Surrogate-model predictions

With surrogate HSE06, we obtain for N at an interstitial site adjacent to the Ni interstitial in wurtzite GaN (remark: shallow levels aren't counted) a +2/+1 level, VBM-referenced of 0.86 eV.